# Estimates from a network trained on simulations for real and hypothetical materials

ML-r2SCAN+rVV10 run on Ge44As18Te38 glass (remark: a learned potential made the glass) finished: energy of formation = 0.08 eV per atom